Surrogate-model predictions

Compound  Theory  Remark  Work of separation [J/m²]
NdOBr(001) with an Ir2Si(001) overlayer  ML-predicted r2SCAN+rVV10  this method failed a lab check: work of separation  0.4
SrO(100) with a MgPd(100) overlayer  ML-predicted r2SCAN+rVV10  this method failed a lab check: work of separation  1.1